Predictions of a model fitted to DFT for real and hypothetical materials (not first-principles results).

compound; space group; functional; static k value
lanthanum lutetium indium oxide La₂LuInO₆; P2/m, monoclinic; ML-r²SCAN, with HSE06's ε∞; 25
lanthanum cobalt hafnium selenide La₂CoHfSe₆; P2₁/c, monoclinic; ML-r²SCAN+U, with HSE06's ε∞; 24
Ga₃AsI₂Se; Cm, monoclinic; ML-r²SCAN and r²SCAN+rVV10; 9
Ba₇SrCaSi₁₂O₁₅Pb₆N₂₀; P1, triclinic; ML-PBE0; 15
silver zinc fluoride AgZn₂F₆; P4₂/mnm, tetragonal; ML-r²SCANh; 8
CoSr₂SO₆; P2₁/c, monoclinic; ML-r²SCAN+U, with HSE06's ε∞; 14
strontium aluminum sulfide SrAl₂S₄; Cccm, orthorhombic; ML-r2SCAN meta-GGA; 8
barium lead sulfide Ba₄PbS₅; I4, tetragonal; ML-r2SCAN meta-GGA; 28
CoO₂H; R3m, rhombohedral; ML-r²SCAN+U+rVV10 and HSE06; 8
Dy2CuO4; Cmce; ML-r²SCAN and HSE06; 15
potassium lead vanadium sulfide KPb₂VS₄; Ama2, orthorhombic; ML-r2SCAN meta-GGA; 25
AsAgS2; I41md; ML-r2SCAN meta-GGA; 13
barium neptunium titanium oxide Ba₃NpTi₂O₉; P-3m1, trigonal; ML-r2SCAN meta-GGA; 57
MgHgAs4; Ibca; ML-r²SCAN and r²SCAN+rVV10; 17
radium lutetium oxide Ra₃Lu₄O₉; R-3, rhombohedral; ML-r²SCAN and r²SCAN+rVV10; 24
TiSnGeS6; Pm-3m; ML-r²SCANh; 32
terbium oxide Tb₂O₃; Ia-3, cubic; ML-r²SCANh; 13
AgNiVSr₃O₉; P2₁/m, monoclinic; ML-r²SCAN+U; 17
scandium aluminum rhodium oxide ScAl₂RhO₆; R-3, rhombohedral; ML-HSE06 hybrid DFT; 12
calcium cerium molybdenum oxide Ca₂CeMoO₆; P2₁/c, monoclinic; ML-r²SCAN+U and HSE06; 27
Dy₂Te₄O₁₁; C2/c, monoclinic; ML-r2SCAN meta-GGA; 21
barium iridium silver fluoride Ba₃Ir₂Ag₂F₁₆; P2₁, monoclinic; ML-r²SCAN and HSE06; 8
Ba₃Si₅O₁₄; P2/c, monoclinic; ML-r2SCAN meta-GGA; 8
tantalum oxide Ta₂O₅; P4/n, tetragonal; ML-r2SCAN meta-GGA; 30
strontium silver telluride SrAg₂Te₂; P-3m1, trigonal; ML-r²SCAN and r²SCAN+rVV10; 12
rubidium thulium telluride RbTmTe₂; Amm2, orthorhombic; ML-r²SCAN and r²SCAN+rVV10; 11
lithium yttrium osmium hydride LiY₄Os₂H₁₃; P6₃/mmc, hexagonal; ML-r2SCAN meta-GGA; 19
terbium iron oxide Tb₃FeO₆; Cmc2₁, orthorhombic; ML-r²SCANh; 14
GeI2; Ibam; ML-r²SCAN and r²SCAN+rVV10; 18
BeMg₁₅LiRa₃Sb₁₃; P-3m1, trigonal; ML-r²SCAN and r²SCAN+rVV10; 19
Hf₃Ga₃Li₄O₁₂Cl; P-43n, cubic; ML-r2SCAN meta-GGA; 8
In₅As₃Se₃; Pmm2, orthorhombic; ML-r²SCAN and r²SCAN+rVV10; 13